Crystal; Symmetry; Functional; Absorption cross section per unit volume of a small sphere in water from 400 to 700 nm [μm²/μm³]
Ba₃Ca₃Co₃La₂Zn₃₀; Pmmm; ML-r2SCAN; 16
Ni5GaP; P4/mmm; ML-r2SCAN; 18
SiHg6Mo4W15; C2/m; ML-r2SCAN; 10
Co₈Si₁₀Zn₃; P6₃/mmc; ML-r2SCAN; 14
In₅Mg₉Pr₂Pt₃Sn; Cmcm; ML-r2SCAN; 16
La₃₁Sb; Pm3̄m; ML-r2SCAN; 15
Ga₃NiTi₂; Imm2; ML-r2SCAN; 13
Au₂Mg₅Sr; Immm; ML-r2SCAN; 22
Hf₅La₈Zn₂₀Zr₂; P4; ML-r2SCAN; 16
InRh₆Ti₅; P2/m; ML-r2SCAN; 10
AsGe₃Te₄Y₈; R3̄m; ML-r2SCAN; 13
Bi3AuGa3Sn2; P-62m; ML-r2SCAN; 7.4
Au₃Ba₈Zn₂; Cmmm; ML-r2SCAN; 42
AsCuMg₃; C2/m; ML-r2SCAN; 14
B₂Mn₄Zr; Cmmm; ML-r2SCAN; 13
P₂SSc₆Te₃; C2/m; ML-r2SCAN; 15